The tabulated ML-estimated longitudinal sound velocity v_L of Bi₃V₅ is 3.5 km/s.
We study MoK₂O₃, whose ML-estimated band gap is 1.59 electronvolts.